Estimates, from a fitted model

For each compound: ML-estimated shear wave velocity [mm/μs]; ML-estimated highest Raman-active frequency [cm⁻¹]; ML-estimated thermal conductivity [W/(m K)]
vanadium platinum carbide (V₂PtC) is 3.28 624 24
MoCo2 is 3.33 312 20
BaLa₂MnO₈Sn is 3.16 701 1.8
Mn5Se3 is 2.21 259 3.6
zirconium scandium iridium antimonide (Zr₁.₁Sc₀.₀₂Ir₀.₉₈Sb₀.₉) is 2.53 220 7.5
Ru₀.₂Mg₁.₈Si₀.₄₉Sn₀.₅Bi₀.₀₁ is 3.15 333 2.5
C₀.₉₇Hf₀.₈₃Ta₀.₁₇ is 3.96 620 34
Mn-Rh compound MnRh₇ is 3.49 250 78
Be₂GeS₄ is 3.62 595 7.1
Mg₁.₆Zn₀.₄Si₀.₄₉Sn₀.₅Bi₀.₀₁ is 3.33 281 3.0
I₂O₂Te is 1.44 624 1.0
Nb-Be compound NbBe₂ is 4.83 719 42
AlPbS3 is 1.96 510 0.9
NiO₂Sb₆ is 1.94 383 11
Zr-Ti compound Zr₀.₉Ti₀.₁ is 2.37 188 14
TiSe₂.₈₈Te₀.₁₂ is 2.04 341 1.4
ON₀.₄₆₇₅Br₀.₄₆₇₅ is 1.31 1761 1.7
Ga₅K₁₈Na₉Sb₁₄ is 1.73 235 0.8
F is 1.38 1108 2.3